Surrogate-model predictions

{"compound": "wurtzite AlN", "system": "diffusion of interstitial Ni, 1+ charge state", "method": "ML-estimated HSE06", "migration barrier [eV]": 1.1}
{"compound": "tetragonal TiSrO3", "system": "N–N defect pair (N_O–N_i)", "method": "ML-estimated HSE06", "pairing energy (N_O^2+ + N_i^+ → (N_O-N_i)^3+, positive = bound) [eV]": 1.03}
{"compound": "3C-SiC", "system": "vacancy-mediated Y diffusion on the C sublattice, 1- charge state", "method": "ML-r²SCAN", "migration barrier [eV]": 5.04}
{"compound": "wurtzite GaN", "system": "diffusion of interstitial Ag, 1+ charge state", "method": "surrogate r²SCAN", "migration barrier [eV]": 0.86}